TaInS4 (Cmm2) by ML-r²SCAN+rVV10 shifted to the HSE06 gap -> predicted onset above band gap 0.337 eV
K<sub>3</sub>Cr<sub>2</sub>I<sub>9</sub> (R-3c) by ML-r²SCAN+U+rVV10 shifted to the HSE06 gap -> refractive index at 589 nm (along c) 2.56
C<sub>34</sub>H<sub>30</sub>N<sub>4</sub>O<sub>12</sub> (P-1) by ML-DFT (r2SCAN) -> electron polaron mass 7.5 m_e
Nb12Cu3Ga (P4/mmm) by ML-DFT (r2SCAN) -> cohesive energy 5.72 eV/atom
CuPt<sub>7</sub> (Fm-3m) by ML-DFT (r2SCAN) -> bulk over shear modulus 3.49
Bi<sub>2</sub>SnO<sub>5</sub> (Cmc2<sub>1</sub>), Sn<sub>Bi</sub> center, growth conditions giving the lowest defect formation energy by ML-r²SCAN with HSE06 band edges (remark: further charges may be stable) -> formation energy with Fermi level at valence band top (charge -1) 3.88 eV
RbUCl<sub>4</sub> (Cmcm) by ML-r²SCAN+rVV10 -> distance to the next conduction band 0.07 eV
Hf<sub>3</sub>CoPt (C2/m) by ML-DFT (r2SCAN) -> daylight through a 10 nm film 22.4 %
ordered Hf<sub>0.5</sub>Zr<sub>1.5</sub>Ni (P4mm) by ML-DFT (r2SCAN) -> elastic constant (C66) 41.9 GPa
NdCuAl (Pmc2<sub>1</sub>) by ML-DFT (r2SCAN) -> volume 20.5 Å³/atom
Nb<sub>12</sub>NiIn<sub>3</sub> (Pmmm) by ML-DFT (r2SCAN) -> interband ε2 (0.75 eV) 74
SrCaGe2As4O16 (P31) by ML-DFT (r2SCAN) -> net magnetic moment 0.000 μB/atom
K<sub>5</sub>Re(CN)<sub>6</sub> (C2/m) by ML-DFT (r2SCAN) -> predicted least direct gap with spin-orbit coupling 3.12 eV
ZrTiTa (Imma) by ML-DFT (r2SCAN) -> permittivity at 633 nm (ε2) 27.1
WAu2 (R-3m) by ML-DFT (r2SCAN) -> least unscreened plasma energy over polarisations 4.61 eV
I<sub>3</sub>O<sub>5</sub>Pd (P6/m) by ML-hybrid DFT (HSE06) -> predicted least direct gap 1.49 eV